# Predictions of a model fitted to DFT for known or invented materials (not first-principles results)

| Crystal | Space group | Functional | VBM depth below vacuum [eV] |
|---|---|---|---|
| O$_2$Ra(110) surface | Pa$\bar{3}$ | ML-r²SCAN+rVV10 | 2.9 |